Estimates, from a fitted model

The ML-estimated static dielectric constant ε(0) of Ti2FeZnTe6 takes the value 30.4.

The ML-estimated static dielectric constant ε(0) of Lu2Hf2O7 takes the value 28.8.